Machine-learning estimates, not calculations

NbP(001) covered by Zr9S2(001) | estimated r2SCAN+rVV10 | ideal work of separation (W_sep): 4.17 J/m^2